Every entry in this file is a machine-learned estimate of what the listed functional would return, not a calculated or measured result. Some random noise has been added.

The binding energy (energy released when two neutral defects form a neutral pair) obtained with ML-estimated HSE06 for interstitial Co with one Al atom in an interstitial position as its nearest neighbour in wurtzite AlN is 0.6 eV.
Evaluating the work of separation after relaxation for Ti-ended Mn5Si3-type Ti5Si3(10-11) covered first with 1.6 atoms of F per square nanometre and then with Ti(0001) (remark: not checked against measurements) with ML-estimated r2SCAN gives 3.3 J/m².
Modelling the interface between In(101) and Si2N2O(010) (sinoite structure) containing 3.5 atoms of C per square nanometre (remark: this method failed its lab check) with ML-estimated r2SCAN+rVV10, one finds that the interfacial work of separation is 1.5 J/m².
In this work, the interface segregation energy (referenced to the dopant inside the semiconductor, negative if the best interface site attracts it) for the Y/Si(110) heterointerface hosting one As atom in place of a host Si atom (remark: an idealized interface) at the ML-estimated r2SCAN level is -0.8 eV.
The ML-estimated r2SCAN+rVV10 work of adhesion (energy per area to part the interface into relaxed surfaces, leaving the impurity where the energy is lower) for C-ended W2C(110) (ζ-Fe2N structure) covered first with 5.0 atoms of B per square nanometre and then with In(101) (remark: this method has passed no lab check, and failed one on pairs that react) is 1.5 J/m2.
Q: What is the ML-estimated r2SCAN work of adhesion (energy per area to part the interface into relaxed surfaces, leaving the impurity where the energy is lower) for an interface holding 14.3 atoms of N per square nanometre between Co(0001) and CrB-type VB(111) (remark: not checked against measurements)? A: about 2.6 J/m2.
Based on ML-estimated r2SCAN, the relaxed work of separation for the W(110)/CaF2(111) (fluorite structure) interface with O at 0.45 monolayer coverage (remark: not checked against measurements) is estimated at about 0.3 J/m2.
With ML-estimated r2SCAN+rVV10, the relaxed work of separation (impurity left on the energetically preferred surface) for an overlayer of Cr(110) on rock salt-type TaN(110) with Cl at 0.92 monolayer coverage at the buried interface (remark: this method has passed no lab check, and failed one on pairs that react) is about 2.3 J/m².
Here the defect-defect binding energy for a pair of adjacent defects in SiGe, ordered as zinc blende (the real alloy is random) comprising an interstitial Sc atom and the C interstitial (remark: all defects neutral) is given by ML-estimated HSE06 as about 1.73 eV.
With exchange and correlation described by ML-estimated HSE06, the binding energy (cost of moving the two defects far apart, all species neutral) for Y on the Zr sublattice as a nearest neighbour of an extra vanadium atom between lattice sites in monoclinic ZrO2 is about 4.4 eV.
If you need the separation energy per unit area (after relaxation, impurity kept on the side that minimizes the energy) for the La(111)/B-ended aluminium diboride-type ZrB2(0001) stack with 9.0 O atoms per square nanometre between the layers (remark: this method has passed no lab check, and failed one on pairs that react), ML-estimated r2SCAN+rVV10 gives about 0.6 J/m2.
ML-estimated HSE06 | the Zn_i defect as a nearest neighbour of Pt on the Al sublattice in Al2O3 (R-3c) (remark: all defects neutral) | pair binding energy | about 1.4 eV
